ML-r2SCAN with HSE06 band edges predicts that the Nb₃Rh/BP(001) interface (remark: this method failed a lab check) has an electron Schottky barrier of 1.07 eV.
ML-r²SCAN predicts that CoIrSn2 in P-3m1 has an electrical resistivity at 300 K of 13.9 uOhm cm.
an ML model of a learned potential predicts that a-Al₀.₄₇Si₀.₄₄Y₀.₀₉O₁.₂₁N₀.₃₄ has a ρ of 3.01 g/cm3.
ML-HSE06 predicts that BiMgRuO6 in P63/mmc has an estimated band gap of 1.62 eV.
ML-r2SCAN+rVV10 gives RaLa₂Mg₈O₂F₂₀ in P1̄ an estimated band gap of 5.38 eV.
ML-r2SCAN+rVV10 gives a film of RbDyO₂(101̄4) (R3̄m) on KTbS₂(0001) (R3̄m) (remark: this method failed a lab check) an ideal work of separation of 0.45 J/m².
ML-HSE06 gives Li₃In₃N₄ in I4̄2m an estimated band gap of 1.21 eV.
ML-r²SCAN predicts that GaAlSeS in P6₃mc has an E_form of -0.85 eV atom⁻¹.
ML-r²SCAN gives GdMoN₃ in C2/c a static dielectric constant of 17.8.
ML-r²SCAN predicts that the (201) face of LaBeFe₃Ni in Cmmm has a work function Φ of 3.50 eV.
ML-r²SCAN gives BiInTe2 in R-3m an estimated band gap of 0.00 eV.
ML-r2SCAN+rVV10 with HSE06 band edges gives Pm-3m CoAl(100) on Ia-3 In2O3(100) (remark: this method failed a lab check) an electron Schottky barrier of -0.36 eV.